Predictions of a model fitted to DFT for known or invented materials (not calculations).

When Cs2Sr2C3O9 (space group #199) is calculated with ML-r²SCAN, the G is 17.5 GPa.